amorphous Ge32Si9Ga10S49 by an ML model of a learned potential -> density 3.22 g/cm³
amorphous gallium-silicon-arsenic-sulfur (13 at.% Ga, 37 at.% Si, 7 at.% As and 43 at.% S) by ML-r2SCAN+D3 (remark: a learned potential made the glass) -> estimated gap without tail states 1.92 eV